Learned estimates of DFT results

Calculations on Ni7Si2Sb in I4/mmm with ML-r2SCAN yield an imaginary part of the dielectric constant due to interband transitions at 0.5 eV of 61.